Approximate values from a learned model (not calculations)

pyrite-type platinum pernitride, interstitial H (H_i), in the growth that favours it most by ML-r²SCAN with HSE06 band edges (remark: further charges may be stable) => defect formation energy ΔHD,q (q = -1, EF = EV) 5.10 eV